These notes report only estimates from a machine-learned model of what the named methods would give, not calculations or measurements. Some random noise has been added.

If you need the binding energy (energy released when two neutral defects form a neutral pair) for Au occupying one Si site and substitutional O in adjacent positions in the Si lattice, ML-estimated HSE06 gives 1.96 eV.
The segregation energy (dopant energy at the best interface site minus that inside the semiconductor) that ML-estimated r2SCAN assigns to Mn at an interstitial site at the interface between IrO2 (rutile type) and Si(111) (remark: an idealized interface) is about -2.53 eV.
The entry for Ti-ended Ti5Si3(0001) (Mn5Si3 structure) coated with Sn(100), with Ti at 1.25 monolayer coverage at the boundary (remark: this method has passed no lab check, and failed one on pairs that react) records the ML-estimated r2SCAN+rVV10 relaxed separation work as about 2.7 J/m2.
The entry for B at a site normally held by Si paired with a single Au interstitial at nearest-neighbour distance in SiGe (F-43m) records the ML-estimated HSE06 defect binding energy (pair and separate parts all uncharged, positive means bound) as about 0.5 eV.
